Predictions of a model fitted to DFT for real and hypothetical materials (not calculations).

At the ML-r²SCAN+rVV10 level, amorphous Se-Sb-Ge (14 at.% Sb and 7 at.% Ge, balance Se) (remark: a learned potential made the glass) shows a ΔE_f of -0.05 eV/atom.

According to ML-r²SCAN, CaPd4Al intermetallic in I4/mmm has a rigidity modulus of 43.4 GPa.

At the ML-r²SCAN+rVV10 with HSE06 band edges level, the orthorhombic GeAsSe(001)/cubic Si(111) heterojunction shows a valence band step from the substrate to the film of -0.61 eV.

At the ML-r²SCAN+rVV10 level, ZrHfAs (zirconium hafnium arsenide) in Pnma shows a bulk modulus K of 142 GPa.

According to ML-r²SCAN, Pd3Ni12Ga3Mn2Sc4 in F-43m has a bulk modulus K of 158 GPa.

At the ML-r²SCAN+rVV10 level, amorphous (Ge0.52Zr0.48)O2 (remark: a learned potential made the glass) shows a ΔE_f of -2.64 eV/atom.

At the ML-r²SCAN level, CuAl on amorphous ZrO2 (remark: a learned potential made the glass) shows an unrelaxed W_ad of 1.94 J/m^2.

According to ML-HSE, amorphous Te-As-Si (16 at.% As and 15 at.% Si, balance Te) (remark: a learned potential made the glass) has a predicted band gap excluding tail states of 1.46 eV.

According to ML-r²SCAN, the (010) surface of Y3AgTe5 in Pbam has an E_vac − E_VBM of 5.31 eV.

According to ML-HSE, CaZn2P2 (calcium zinc phosphide) in P-3m1 has an ε_inf of 9.2.

According to ML-r²SCAN+rVV10 with HSE06 band edges, the cubic CoAl2O4(100)/cubic PbTiO3(100) heterojunction has a valence band step from the substrate to the film of -0.40 eV.

According to ML-r²SCAN+D3, amorphous Te-Sb-S-Ga (29 at.% Sb, 12 at.% S and 7 at.% Ga, balance Te) (remark: a learned potential made the glass) has a predicted band gap excluding tail states of 1.08 eV.

According to ML-r²SCAN+rVV10, monolayer WS2 on In(101) has a work per unit area to rigidly separate the interface of 0.40 J/m^2.

At the ML-BEEF-vdW, on RPBE's structures level, a (001) slab of Mg2HfAl2 intermetallic in I4/mmm shows an O adsorption energy (BEEF-vdW) of -1.63 eV.

According to ML-r²SCAN+rVV10, Mg3MnTe4 in P-4m2 has a low-frequency dielectric constant of 7.5.

According to ML-r²SCAN, Li7PS2 in R-3 has an average LTC at 300 K excluding isotope scattering, from r2SCAN Boltzmann transport calculations of 2.78 W/mK.